Estimated by a model fitted to DFT

compound, symmetry, case, theory, remark, result
diamond cubic Si, Fd-3m, Al_Si-Au_Si pair, ML-HSE06, shallow levels aren't counted, transition level above valence band (0/-1) 0.61 eV
4H-SiC, -, nearest-neighbor pair of a hydrogen atom at an interstitial site and gold substituting for carbon, ML-HSE06, shallow levels aren't counted, transition level above valence band (+1/0) 0.91 eV